Rough figures, taken from calculations and perturbed at random

Calculations on a complex of La occupying one Al site and Ge substituting for Al at nearest-neighbour separation in alpha-Al2O3 (R-3c) with approximate HSE06 (remark: some electrons of Ge_Al–La_Al(-3) may be the host's own) yield an energy of the -1/-3 transition above the valence band top of 7.51 eV. Calculations on a complex of a Ge_Si substitution and an O_i interstitial in Si-I with approximate HSE06 yield a binding energy at E_F = mid-gap of -0.16 eV. Calculations on Ti atom at an interstitial site with charge +2 in wurtzite GaN (unpaired electrons: 2) with approximate HSE06 (remark: If the spin changes on the way, to 0 unpaired electrons, the barrier in r2SCAN could be as low as 1.26 eV; If the spin changes on the way, to 0 unpaired electrons, the barrier in HSE06 could be as low as 1.52 eV) yield a migration energy (within the (0 0 1) plane) of 2.18 eV. With approximate HSE06, we obtain for N on O's site next to Ti on Hf's site in HfO2 (Pca21) a binding energy (positive if they attract) (N_O(-1) + Ti_Hf(-2) + 2 e⁻ → N_O–Ti_Hf(-5)) of -0.83 eV. Calculations on P on Si's site next to a vacancy of Si in α-quartz SiO2 with approximate HSE06 (remark: P_Si–v_Si(+1) may not be converged) yield a +1/0 level, VBM-referenced of 2.51 eV. With approximate HSE06, we obtain for the C_i-C_i complex in 4H-SiC a binding energy (positive if they attract) (between neutral defects) of 5.16 eV. Calculations on interstitial O and O at an interstitial site on neighbouring sites in m-ZrO2 with approximate HSE06 yield a binding energy (positive if they attract) (Fermi level at the conduction band's bottom) of -0.62 eV. With approximate HSE06, we obtain for the Hf_Ga substitutional defect directly beside a single Ga vacancy in β-Ga2O3 (remark: the host may rearrange around Hf_Ga–v_Ga(+1); Hf_Ga–v_Ga can rearrange into a lower defect) a transition level above valence band (+1/0) of 0.44 eV. With approximate HSE06, we obtain for Si occupying one Hf site as a nearest neighbour of one Mg atom in place of a host Hf atom in Hf0.5Zr0.5O2 in hafnia's polar orthorhombic form, with Hf and Zr in alternate (001) planes a complex binding energy for total charge -2 of 0.98 eV. With approximate HSE06, we obtain for a nearest-neighbor pair of a Si_C substitution and Mg replacing a C atom in C (Fd-3m) a transition level above valence band (-1/-2) of 4.09 eV.